Surrogate-model predictions

Within ML-estimated r2SCAN+rVV10, the HfSi(001)/AlTi<sub>4</sub>N<sub>3</sub>(0001) interface is found to have an interface separation energy of 4 J/m2. Within ML-estimated r2SCAN+rVV10, the YGe<sub>3</sub>(010)/NdB<sub>3</sub>O<sub>6</sub>(10-1) interface (remark: this method failed a lab check: work of separation) is found to have an interface separation energy of 1.2 J/m2. the HoAs(100)/Al(111) interface was studied in ML-estimated r2SCAN+rVV10, where its interface separation energy equals 1.2 J/m2. Within ML-estimated r2SCAN+rVV10, the Pt<sub>2</sub>Si(100)/RuAs<sub>2</sub>(001) interface (remark: this method failed a lab check: work of separation) is found to have an interface separation energy of 2.5 J/m2. Within ML-estimated r2SCAN+rVV10, Pmc21 ScAlN2(110) [wurtzite (10-10)] on Fm-3m NaF(100) is found to have an interface separation energy of 0.9 J/m2. Within ML-estimated r2SCAN+rVV10, the ScSi(001)/W<sub>5</sub>Si<sub>3</sub>(100) interface is found to have an interface separation energy of 2.2 J/m2. Within ML-estimated r2SCAN+rVV10, the SrPd<sub>2</sub>(110)/Pt<sub>3</sub>Si(10-1) interface is found to have an interface separation energy of 3.3 J/m2. the CrSb(10-10)/tetragonal YSi<sub>2</sub>(103) interface was studied in ML-estimated r2SCAN+rVV10, where its interface separation energy equals 1.5 J/m2. the ferroelectric orthorhombic HfO<sub>2</sub>(110)/InNbO<sub>4</sub>(110) interface was studied in ML-estimated r2SCAN+rVV10, where its interface separation energy equals 3.1 J/m2. Within ML-estimated r2SCAN+rVV10, the Ag(110)/cubic CdSe(110) interface (remark: this method failed a lab check: work of separation) is found to have an interface separation energy of 0.9 J/m2. the Ta<sub>2</sub>C(0001)/ScAl<sub>3</sub>(100) interface was studied in ML-estimated r2SCAN+rVV10, where its interface separation energy equals 4.2 J/m2. Fddd TiGe2(010) on Fm-3m Al(111) was studied in ML-estimated r2SCAN+rVV10, where its interface separation energy equals 2 J/m2. the TiSb<sub>2</sub>(101)/RuB<sub>2</sub>(001) interface was studied in ML-estimated r2SCAN+rVV10, where its interface separation energy equals 2.7 J/m2. Within ML-estimated r2SCAN+rVV10, the LaCuO<sub>3</sub>(11-20)/Pd<sub>3</sub>S(001) interface is found to have an interface separation energy of 1.8 J/m2. Within ML-estimated r2SCAN+rVV10, the TaB<sub>2</sub>(10-11)/SrMg<sub>2</sub>Sb<sub>2</sub>(0001) interface (remark: this method failed a lab check: work of separation) is found to have an interface separation energy of 1.3 J/m2. Within ML-estimated r2SCAN+rVV10, the Ge(111)/Li<sub>2</sub>Te(111) interface is found to have an interface separation energy of 0.6 J/m2.